According to an ML model of the study of adsorption in HSE06+D4 (starting from r2SCAN's structures), the (100) surface of CaPtSi3 (space group I4mm) has an adsorption energy of H by HSE06+D4 of -0.48 eV.
At the ML-r2SCAN+rVV10 with HSE06 band edges level, single-layer molybdenum diselenide contacted by purple plague (111) (remark: this method failed a lab check) shows an electron barrier of 0.64 eV.